Learned estimates of DFT results for materials that may not exist.

According to ML-r²SCAN, the (01-12) surface of KPaO3 in R-3c has a surface energy of 0.9 J m-2.
According to ML-r²SCAN+rVV10, glassy Se-S-Sb (35 at.% S and 11 at.% Sb, balance Se) (remark: a learned potential made the glass) has a dens. of 3.8 g/cm³.
At the ML-r²SCAN level, K3BAs2 in P42/mnm shows a r2SCAN electronic dielectric constant of 4.3.
According to ML-r²SCAN with HSE06 band edges, CrB on AlSb(001) (remark: this method failed a lab check) has an electron barrier height of 1.0 eV.
At the ML-r²SCAN+rVV10 level, MgAl2O4(100) on top of LaCd(111) (remark: this method failed a lab check) shows an ideal work of separation of 2.5 J m-2.
According to ML-r²SCAN+rVV10, SrF2(111) on top of cubic TaN(100) (remark: this method failed a lab check) has an ideal work of separation of 0.9 J m-2.
At the ML-r²SCAN+rVV10 level, monolayer WSSe (S side down) on Rh(100) shows an unrelaxed interfacial cleavage energy of 1.6 J m-2.
According to ML-HSE06 with spin–orbit coupling, InP/Zn0.75Mg0.25Se on InP(110) (remark: this method failed a lab check) has a valence band discontinuity ΔEv (positive if higher in InP) of 0.6 eV.
At the ML-r²SCAN level, the (310) surface of MnPtO4 in Cmmm shows a surface energy of 1.5 J m-2.
At the ML-r²SCAN level, tetragonal Fe3 Pd2 W1(100) surface in P4/mmm, tetragonal shows a surface energy of 2.2 J m-2.
According to ML-r²SCAN+rVV10 with HSE06 band edges, the Ti3O(10-10)/RbDyO2(10-14) contact, fit 2 (remark: this method failed a lab check; 4f levels left out) has an electron barrier height of 0.5 eV.
At the ML-RPBE level, orthorhombic N4 Sr1 Ta2(001) surface in Cmcm, orthorhombic shows an E_ads(H) from RPBE of -0.6 eV.